* amorphous Si24Ga9Sb67: ML-r²SCAN+D3 (remark: a learned potential made the glass) ΔEf -0.03 eV/atom
* a-Ge18Te82 (at.%): ML-r²SCAN+D3 (remark: a learned potential made the glass) ΔEf 0.09 eV/atom
* a-Sr0.54Si0.38Y0.08O0.71N0.473: ML-r²SCAN (remark: a learned potential made the glass) ΔEf -2.34 eV/atom
* a-As55S45 (at.%): ML-r²SCAN+D3 (remark: a learned potential made the glass) ΔEf -0.01 eV/atom
* amorphous Se21Te79: ML-r²SCAN+D3 (remark: a learned potential made the glass) ΔEf 0.10 eV/atom
* amorphous Si62Al32Sc6 oxynitride with 30% N: ML-r²SCAN (remark: a learned potential made the glass) ΔEf -2.39 eV/atom
* amorphous P42Si40La18 oxide: ML-r²SCAN (remark: a learned potential made the glass) ΔEf -2.92 eV/atom
* a-Si16As25Te29Se30 (at.%): ML-r²SCAN+D3 (remark: a learned potential made the glass) ΔEf -0.08 eV/atom
* a-Si0.91Sr0.09O1.296N0.409: ML-r²SCAN (remark: a learned potential made the glass) ΔEf -2.42 eV/atom
* a-(Al2O3)0.619(SiO2)0.305(Sc2O3)0.076: ML-r²SCAN (remark: a learned potential made the glass) ΔEf -3.14 eV/atom
* a-Si0.54Al0.23Y0.21Sr0.02O1.153N0.405: ML-r²SCAN (remark: a learned potential made the glass) ΔEf -2.63 eV/atom
* amorphous Ge45Si4Se51: ML-r²SCAN+D3 (remark: a learned potential made the glass) ΔEf -0.15 eV/atom
* amorphous Al74Ge26 oxide: ML-r²SCAN (remark: a learned potential made the glass) ΔEf -2.83 eV/atom
* a-Si0.66Al0.22Ta0.06Sc0.06O1.725N0.11: ML-r²SCAN (remark: a learned potential made the glass) ΔEf -2.85 eV/atom
* a-Si0.5Sc0.36Al0.14O1.476N0.182: ML-r²SCAN (remark: a learned potential made the glass) ΔEf -2.98 eV/atom
* amorphous Ir88Y12 oxynitride with 20% N: ML-r²SCAN (remark: a learned potential made the glass) ΔEf -1.58 eV/atom